Machine-learning estimates, not calculations

hexagonal Ti2GaC (0001)/cubic HoTl (111)
functional: ML-r2SCAN+rVV10
work of separation per unit area: 3.02 J/m^2

P-3m1 Nd2O3(0001) on P-3m1 MgBe2N2(0001)
functional: ML-r2SCAN+rVV10
work of separation per unit area: 0.89 J/m^2

hexagonal GaN (10-10)/cubic SnF3 (111)
functional: ML-r2SCAN+rVV10
work of separation per unit area: 1.02 J/m^2

P4/mmm CuAu(001) on Pmmn CuTe(001)
functional: ML-r2SCAN+rVV10
work of separation per unit area: 1.43 J/m^2

Fm-3m La(100) on Fm-3m LaMg3(111)
functional: ML-r2SCAN+rVV10
work of separation per unit area: 1.49 J/m^2

K (110)/TaN-terminated ε-TaN-structured TaN (11−21)
functional: ML-r2SCAN+rVV10
remark: this method has passed no lab check, and failed one on pairs that react
interface separation energy: 1 J/m^2

monazite-type LaVO4 (001)/monoclinic LuNbO4 (22-1)
functional: ML-r2SCAN+rVV10
work of separation per unit area: 1.28 J/m^2

cubic LaNi2 (111)/face-centered cubic Ni (100)
functional: ML-r2SCAN+rVV10
work of separation per unit area: 3.3 J/m^2

Pm-3m ZrRh3(110) on I4/mmm ZrAl3(001)
functional: ML-r2SCAN+rVV10
work of separation per unit area: 5.39 J/m^2

cubic Cs2TeCl6 (110)/post-perovskite CaPtO3 (110)
functional: ML-r2SCAN+rVV10
work of separation per unit area: 0.67 J/m^2

Fm-3m PtIn2(111) on P-3m1 HfTe2(0001)
functional: ML-r2SCAN+rVV10
work of separation per unit area: 0.56 J/m^2

Be (0001)/Ta2O5 (111)
functional: ML-r2SCAN+rVV10
remark: this method failed a lab check: a work of adhesion's change between two substrates
interface separation energy: 0.73 J/m^2

tetragonal Ti5Te4 (100)/fcc Cu (100)
functional: ML-r2SCAN+rVV10
work of separation per unit area: 1.01 J/m^2

orthorhombic FeAl6 (001)/orthorhombic Y4C5 (010)
functional: ML-r2SCAN+rVV10
work of separation per unit area: 2.74 J/m^2

Cu(001) on ThO2(111) (fluorite structure)
functional: ML-r2SCAN+rVV10
remark: this method failed a lab check: a work of adhesion's change between two substrates
interface separation energy: 1 J/m^2

Pm-3m TaIr3(100) on Pm-3m CoAl(110)
functional: ML-r2SCAN+rVV10
work of separation per unit area: 5.22 J/m^2

Fe2P-type Pd2Si (10-10)/trigonal SnS2 (0001)
functional: ML-r2SCAN+rVV10
remark: this method failed a lab check: work of separation
work of separation per unit area: 1 J/m^2

tetragonal TiAl3 (112)/orthorhombic RbO (011)
functional: ML-r2SCAN+rVV10
remark: this method failed a lab check: work of separation
work of separation per unit area: 0.38 J/m^2

α-W (110)/face-centered cubic Ni (100)
functional: ML-r2SCAN+rVV10
work of separation per unit area: 5.32 J/m^2

hexagonal NbN (10-11)/orthorhombic CaSnO3 (001)
functional: ML-r2SCAN+rVV10
remark: this method failed a lab check: work of separation
work of separation per unit area: 3.74 J/m^2

P6222 TaGe2(0001) on Cmcm TiSi2(001)
functional: ML-r2SCAN+rVV10
work of separation per unit area: 2.91 J/m^2

cubic Ir (100)/orthorhombic antiperovskite Ba3GeO (010)
functional: ML-r2SCAN+rVV10
remark: this method failed a lab check: work of separation
work of separation per unit area: 1.93 J/m^2

cubic NiAl (110)/hexagonal MoP (10-10)
functional: ML-r2SCAN+rVV10
work of separation per unit area: 2.52 J/m^2

cubic TiC (100)/tetragonal BaAl2Te4 (100)
functional: ML-r2SCAN+rVV10
remark: this method failed a lab check: work of separation
work of separation per unit area: 0.3 J/m^2

cubic YPt3 (110)/orthorhombic Sr3Sn2O7 (100)
functional: ML-r2SCAN+rVV10
remark: this method failed a lab check: work of separation
work of separation per unit area: 1.42 J/m^2

rhombohedral CuAlO2 (11-20)/cubic RuSi (100)
functional: ML-r2SCAN+rVV10
work of separation per unit area: 1.43 J/m^2

orthorhombic Nb2C (011)/B2 YbIn (110)
functional: ML-r2SCAN+rVV10
work of separation per unit area: 2.37 J/m^2

Pm-3m FeNi3(100) on Pnma CaH2(001)
functional: ML-r2SCAN+rVV10
remark: this method failed a lab check: work of separation
work of separation per unit area: 1.8 J/m^2

I4/mmm Y2BiO2(001) on Ima2 Sr2In2O5(100)
functional: ML-r2SCAN+rVV10
remark: this method failed a lab check: work of separation
work of separation per unit area: 3.59 J/m^2

hexagonal TaSi2 (0001)/trigonal Mg3Sb2 (0001)
functional: ML-r2SCAN+rVV10
remark: this method failed a lab check: work of separation
work of separation per unit area: 1.89 J/m^2

hexagonal AlB2 (0001)/tetragonal TiAlN2 (001) [rock salt (100)]
functional: ML-r2SCAN+rVV10
work of separation per unit area: 2.8 J/m^2

I-43d Bi4Ge3O12(100) on I41/a CaWO4(001)
functional: ML-r2SCAN+rVV10
work of separation per unit area: 1.03 J/m^2